Neural-network predictions for possibly hypothetical materials (not simulated directly):

We ran ML-r2SCAN+rVV10 with HSE06 band edges on monolayer PtTe2 on NiTe2 (remark: this method failed a lab check) and found that its n-type Schottky barrier height is 0.63 eV.
We ran ML-r2SCAN+rVV10 with HSE06 band edges on monolayer PbI2 on TiSe2 (remark: this method failed a lab check) and found that its n-type Schottky barrier height is 1.26 eV.
When monolayer GaS on Zn(10-10) is calculated with ML-r2SCAN+rVV10 with HSE06 band edges (remark: this method failed a lab check), the n-type Schottky barrier height is 0.74 eV.
When monolayer WSSe (Se side down) on Ru(10-10) is calculated with ML-r2SCAN+rVV10 with HSE06 band edges (remark: this method failed a lab check), the n-type Schottky barrier height is 1.00 eV.
We ran ML-r2SCAN+rVV10 with HSE06 band edges on the single-layer SnS/TaS2 interface (remark: this method failed a lab check) and found that its n-type Schottky barrier height is 1.91 eV.
We ran ML-r2SCAN+rVV10 with HSE06 band edges on the single-layer MoTe2/Pb(111) interface (remark: this method failed a lab check) and found that its n-type Schottky barrier height is 0.44 eV.
We ran ML-r2SCAN+rVV10 with HSE06 band edges on monolayer ZrS3 on Ag(110) (remark: this method failed a lab check) and found that its n-type Schottky barrier height is 0.05 eV.
We ran ML-r2SCAN+rVV10 with HSE06 band edges on the single-layer WSi2N4/In(101) interface (remark: this method failed a lab check) and found that its n-type Schottky barrier height is 0.76 eV.
When the single-layer α-In2Se3 (octahedral In down)/Al(111) interface is calculated with ML-r2SCAN+rVV10 with HSE06 band edges (remark: this method failed a lab check), the n-type Schottky barrier height is -0.44 eV.
When monolayer GeSe on VSe2 is calculated with ML-r2SCAN+rVV10 with HSE06 band edges (remark: this method failed a lab check), the n-type Schottky barrier height is 1.68 eV.
We ran ML-r2SCAN+rVV10 with HSE06 band edges on monolayer ZrSe2 on CuZn(110) (remark: this method failed a lab check) and found that its n-type Schottky barrier height is 0.24 eV.
We ran ML-r2SCAN+rVV10 with HSE06 band edges on monolayer GaTe on RuO2(110) (remark: this method failed a lab check) and found that its n-type Schottky barrier height is 1.40 eV.
We ran ML-r2SCAN+rVV10 with HSE06 band edges on the single-layer Bi2Se3/Cu3Au(111) interface (remark: this method failed a lab check) and found that its n-type Schottky barrier height is -0.84 eV.
When monolayer HfS2 on TiC(100) is calculated with ML-r2SCAN+rVV10 with HSE06 band edges (remark: this method failed a lab check), the n-type Schottky barrier height is 0.26 eV.
We ran ML-r2SCAN+rVV10 with HSE06 band edges on the single-layer MoS2/Bi(01-12) interface (remark: this method failed a lab check) and found that its n-type Schottky barrier height is 0.35 eV.
When the single-layer SnO/RuO2(110) interface is calculated with ML-r2SCAN+rVV10 with HSE06 band edges (remark: this method failed a lab check), the n-type Schottky barrier height is 2.32 eV.
We ran ML-r2SCAN+rVV10 with HSE06 band edges on the single-layer WSi2N4/Td-MoTe2 interface (remark: this method failed a lab check) and found that its n-type Schottky barrier height is 1.68 eV.
When the single-layer HfS2/CoSi2(111) interface is calculated with ML-r2SCAN+rVV10 with HSE06 band edges (remark: this method failed a lab check), the n-type Schottky barrier height is 0.37 eV.
We ran ML-r2SCAN+rVV10 with HSE06 band edges on the single-layer MoSi2N4/Ni(111) interface (remark: this method failed a lab check) and found that its n-type Schottky barrier height is 0.23 eV.
We ran ML-r2SCAN+rVV10 with HSE06 band edges on the single-layer TiS3/NiSi2(111) interface (remark: this method failed a lab check) and found that its n-type Schottky barrier height is 0.21 eV.
We ran ML-r2SCAN+rVV10 with HSE06 band edges on monolayer α-In2Se3 (octahedral In down) on V(110) (remark: this method failed a lab check) and found that its n-type Schottky barrier height is 0.38 eV.
We ran ML-r2SCAN+rVV10 with HSE06 band edges on the single-layer WSe2/NbSe2 interface (remark: this method failed a lab check) and found that its n-type Schottky barrier height is 1.85 eV.
When the single-layer WSSe (Se side down)/Mo(100) interface is calculated with ML-r2SCAN+rVV10 with HSE06 band edges (remark: this method failed a lab check), the n-type Schottky barrier height is 0.78 eV.
We ran ML-r2SCAN+rVV10 with HSE06 band edges on monolayer BiOBr on Au(110) (remark: this method failed a lab check) and found that its n-type Schottky barrier height is -0.28 eV.
When the single-layer MoSi2N4/Td-MoTe2 interface is calculated with ML-r2SCAN+rVV10 with HSE06 band edges (remark: this method failed a lab check), the n-type Schottky barrier height is 1.03 eV.
When the single-layer ZrS2/Cu(100) interface is calculated with ML-r2SCAN+rVV10 with HSE06 band edges (remark: this method failed a lab check), the n-type Schottky barrier height is 0.37 eV.
When the single-layer WS2/Y(0001) interface is calculated with ML-r2SCAN+rVV10 with HSE06 band edges (remark: this method failed a lab check), the n-type Schottky barrier height is 0.57 eV.
We ran ML-r2SCAN+rVV10 with HSE06 band edges on the single-layer SnO/graphite interface (remark: this method failed a lab check) and found that its n-type Schottky barrier height is 2.38 eV.
We ran ML-r2SCAN+rVV10 with HSE06 band edges on the single-layer α-In2Se3 (tetrahedral In down)/Bi(01-12) interface (remark: this method failed a lab check) and found that its n-type Schottky barrier height is 0.29 eV.
When the single-layer MoTe2/NbSe2 interface is calculated with ML-r2SCAN+rVV10 with HSE06 band edges (remark: this method failed a lab check), the n-type Schottky barrier height is 1.37 eV.
When monolayer GeS on graphite is calculated with ML-r2SCAN+rVV10 with HSE06 band edges (remark: this method failed a lab check), the n-type Schottky barrier height is 1.55 eV.
When the single-layer PdS2/graphite interface is calculated with ML-r2SCAN+rVV10 with HSE06 band edges (remark: this method failed a lab check), the n-type Schottky barrier height is 0.65 eV.